# Predictions of a model fitted to DFT for possibly hypothetical materials (not calculations)

Formula; Theory; Remark; Young's contact angle [deg]
cobalt (0001) in contact with Ca-terminated orthorhombic perovskite-structured calcium zirconate (010); ML-r²SCAN+rVV10; this method failed a lab check; 119
niobium (110) in contact with MnP-structured nickel germanide (111); ML-r²SCAN+rVV10; this method failed a lab check; 59
CuAu (101) in contact with Ti-terminated aluminium diboride-structured titanium diboride (0001); ML-r²SCAN+rVV10; this method failed a lab check; 0
iridium (001) in contact with orthorhombic perovskite-structured sodium tantalate (010); ML-r²SCAN+rVV10; this method failed a lab check; 140
Cu(111) on NbC(001) (rock salt structure); ML-r²SCAN+rVV10; this method failed a lab check; 73
scandium trialuminide (111) in contact with MnP-structured iridium monosilicide (011); ML-r²SCAN+rVV10; this method failed a lab check; 19
zinc (0001) in contact with scheelite-structured hafnium germanate (001); ML-r²SCAN+rVV10; this method failed a lab check; 100
Pt3Sn (111) in contact with spinel-structured magnesium gallate (001); ML-r²SCAN+rVV10; this method failed a lab check; 120
aluminum (111) in contact with TaN-terminated ε-Fe2N-structured ditantalum nitride (−12−11); ML-r²SCAN+rVV10; this method failed a lab check; 0
nickel (001) in contact with B-type pentoxide-structured tantalum pentoxide (111); ML-r²SCAN+rVV10; this method failed a lab check; 119
CuPd (110) in contact with berlinite-structured aluminum phosphate (10−12); ML-r²SCAN+rVV10; this method failed a lab check; 131
CuZn(110) on MoB(110) (α-MoB structure); ML-r²SCAN+rVV10; this method failed a lab check; 19
calcium (111) in contact with ThH2-structured diplatinum silicide (101); ML-r²SCAN+rVV10; this method failed a lab check; 0
titanium (0001) in contact with MnP-structured palladium monosilicide (111); ML-r²SCAN+rVV10; this method failed a lab check; 41
scandium (0001) in contact with alumina (01−12) (corundum type); ML-r²SCAN+rVV10; this method failed a lab check; 61
Al(111) on NiSi2(110) (fluorite structure); ML-r²SCAN+rVV10; this method failed a lab check; 12